Estimates for ideal, clean interfaces

P63/mmc Ta4AlC3(0001) on P6/mmm FeSn(10-10) was studied in ML-predicted r²SCAN+rVV10, where its W_sep equals 3.54 J/m².
Within ML-predicted r²SCAN+rVV10, bcc Na(100) on top of cubic La(100) is found to have a W_sep of 0.69 J/m².
Within ML-predicted r²SCAN+rVV10, orthorhombic NiFe2O4(100) [spinel (110)] on top of cubic CuI(100) is found to have a W_sep of 0.66 J/m².
Within ML-predicted r²SCAN+rVV10, Pnma Nb2C(011) on P63mc MoN(10-10) is found to have a W_sep of 3.36 J/m².
Within ML-predicted r²SCAN+rVV10, cubic CoSi2(111) on top of CsCl-type PrCd(110) is found to have a W_sep of 2.67 J/m².
Within ML-predicted r²SCAN+rVV10, I41md NbAs(001) on P6/mmm LaZn5(11-21) is found to have a W_sep of 3.42 J/m².
Within ML-predicted r²SCAN+rVV10, orthorhombic CaTi2O4(001) on top of delafossite CuCrO2(11-20) (remark: this method failed a lab check: work of separation) is found to have a W_sep of 2.56 J/m².
CsCl-type TmTl(100) on top of α-Al(111) was studied in ML-predicted r²SCAN+rVV10, where its W_sep equals 2.27 J/m².
Within ML-predicted r²SCAN+rVV10, Cu(001)/niobium monoxide-type NbO(110) (remark: this method has passed no lab check, and failed one on pairs that react) is found to have a W_sep of 2.61 J/m².
Within ML-predicted r²SCAN+rVV10, I41md NbAs(103) on Fm-3m Co2FeAl(111) is found to have a W_sep of 3.32 J/m².
hexagonal Be(0001) on top of trigonal Ti3O(0001) was studied in ML-predicted r²SCAN+rVV10, where its W_sep equals 4.2 J/m².
Within ML-predicted r²SCAN+rVV10, Au(001)/TiSi2(001) (C54 type) (remark: this method has passed no lab check, and failed one on pairs that react) is found to have a W_sep of 2.72 J/m².